The following values are all machine-learning estimates of the named functional's results, rather than calculations or measurements. Some random noise has been added.

For Mn at an interstitial site with substitutional vanadium on the Si site as its nearest neighbour in SiGe, ordered as zinc blende (the real alloy is random), we find the surrogate HSE06 pair dissociation energy (energy needed to split the neutral pair into isolated neutral defects) to be 1.8 eV.
Using surrogate HSE06, we find that the interstitial binding energy (relative to the existing neutral cluster and a distant neutral interstitial, positive if bound) for a vacant site bordered by two C in substitutional positions in Ge (Fd-3m) after capturing an interstitial O atom is 1.9 eV.
With exchange and correlation described by surrogate r2SCAN+rVV10, the work of separation after relaxation for the Ir(001)/rutile-type IrO2(101) junction incorporating O impurities at 7.5e14 cm⁻² (remark: this method has passed no lab check, and failed one on pairs that react) is 1.92 J/m².
In the case of interstitial Ni attached to a complex of one vacancy and four Ge on adjoining lattice sites in Si (Fd-3m) (remark: all defects neutral), the binding energy of the added interstitial from surrogate HSE06 is 3.04 eV.
Estimated defect binding energy (pair and separate parts all uncharged, positive means bound) for an extra Zr atom between lattice sites adjacent to a vacancy on the Ge sublattice in SiGe (F-43m) (surrogate HSE06): 2.74 eV.
